{"formula": "Sb", "sg": "R-3m", "case": "Si in dilute solid solution", "xc": "ML-r²SCAN+rVV10", "solution enthalpy referenced to the pure solute element [eV]": 0.7}
{"formula": "Pd", "case": "Al in dilute solid solution", "xc": "ML-r²SCAN", "solution enthalpy referenced to the pure solute element [eV]": -2.7}